# Estimates from a network trained on simulations for possibly hypothetical materials (not simulated directly)

[ML-r²SCAN with HSE06 band edges] MgZr8Be3Zn4As16 in I-4, Be on the Zr site (BeZr) (remark: further charges may be stable): transition level above valence band (0/-1) = 0.16 eV
[ML-r²SCAN with HSE06 band edges] AgSnO(AsO4) in C2/c, Se substituting for As (SeAs) (remark: further charges may be stable): transition level above valence band (0/-1) = 2.06 eV
[ML-r²SCAN with HSE06 band edges] ordered MgTe0.125Se0.875 in F-43m, Se on the Mg site (SeMg) (remark: further charges may be stable): transition level above valence band (0/-1) = 2.09 eV
[ML-r²SCAN with HSE06 band edges] Mg2SnSiP4 in I-4, P monovacancy (VP) (remark: further charges may be stable): transition level above valence band (0/-1) = 1.56 eV
[ML-hybrid DFT (HSE06)] SrZn2(AsO4)2 in P21/c, Li substituting for Zn (LiZn) (remark: further charges may be stable): transition level above valence band (0/-1) = 1.02 eV
[ML-hybrid DFT (HSE06)] ordered Cd0.875Zn0.125Te in F-43m, Li substituting for Zn (LiZn) (remark: further charges may be stable): transition level above valence band (0/-1) = 0.06 eV
[ML-hybrid DFT (HSE06)] Sr3PbSe4 in Pm-3m, Sr monovacancy (VSr) (remark: further charges may be stable): transition level above valence band (0/-1) = 0.00 eV
[ML-r²SCAN with HSE06 band edges] LaSb3O9 in Cmcm, N substituting for O (NO) (remark: further charges may be stable): transition level above valence band (0/-1) = 2.43 eV
[ML-r²SCAN+rVV10 with HSE06 band edges] ordered Zn0.2Cd0.8S in R3m, Li substituting for Zn (LiZn) (remark: further charges may be stable): transition level above valence band (0/-1) = 0.19 eV
[ML-r²SCAN with HSE06 band edges] KBi2CuS4 in Cmc21, Pb substituting for Bi (PbBi) (remark: further charges may be stable): transition level above valence band (0/-1) = 0.12 eV
[ML-r²SCAN with HSE06 band edges] LiBeP in P4/nmm, Co on Be's site (remark: further charges may be stable): transition level above valence band (0/-1) = 1.14 eV
[ML-hybrid DFT (HSE06)] Na3Tm2InS6 in C2/m, Mg substituting for In (MgIn) (remark: further charges may be stable; 4f levels left out): transition level above valence band (0/-1) = 0.30 eV
[ML-r²SCAN+rVV10 with HSE06 band edges] LaNiBi in F-43m, La vacancy (remark: further charges may be stable): transition level above valence band (0/-1) = 0.05 eV
[ML-r²SCAN with HSE06 band edges] La2O2(SO4) in C2/c, N on O's site (remark: further charges may be stable): transition level above valence band (0/-1) = 1.99 eV
[ML-hybrid DFT (HSE06)] CuGaTeSe in Cc, Te monovacancy (VTe) (remark: further charges may be stable): transition level above valence band (0/-1) = 0.92 eV
[ML-r²SCAN+rVV10 with HSE06 band edges] K3NbSe4 in Pnma, N substituting for Se (NSe) (remark: further charges may be stable): transition level above valence band (0/-1) = 0.88 eV
[ML-r²SCAN with HSE06 band edges] RuS2 in Pa-3, N substituting for S (NS) (remark: further charges may be stable): transition level above valence band (0/-1) = 0.87 eV
[ML-r²SCAN with HSE06 band edges] TlTaS3 in Pnma, W substituting for Ta (WTa) (remark: further charges may be stable): transition level above valence band (0/-1) = 0.99 eV
[ML-r²SCAN with HSE06 band edges] Al4SiO8 in C2/m, B substituting for Si (BSi) (remark: further charges may be stable): transition level above valence band (0/-1) = 2.00 eV
[ML-r²SCAN with HSE06 band edges] CaSiO3 in C2/c, N on O's site (remark: further charges may be stable): transition level above valence band (0/-1) = 2.28 eV
[ML-r²SCAN+rVV10 with HSE06 band edges] BS2 in P21/c, N substituting for S (NS) (remark: further charges may be stable): transition level above valence band (0/-1) = 1.17 eV
[ML-r²SCAN+rVV10 with HSE06 band edges] MgTl2ZnGe2Se8 in Pna21, Ag substituting for Mg (AgMg) (remark: further charges may be stable): transition level above valence band (0/-1) = 0.45 eV
[ML-hybrid DFT (HSE06)] Zn3WN4 in Pmn21, Li on Zn's site (remark: further charges may be stable): transition level above valence band (0/-1) = 0.18 eV
[ML-hybrid DFT (HSE06)] LiBeGa3As4 in I222, Sn on As's site (remark: further charges may be stable): transition level above valence band (0/-1) = 0.34 eV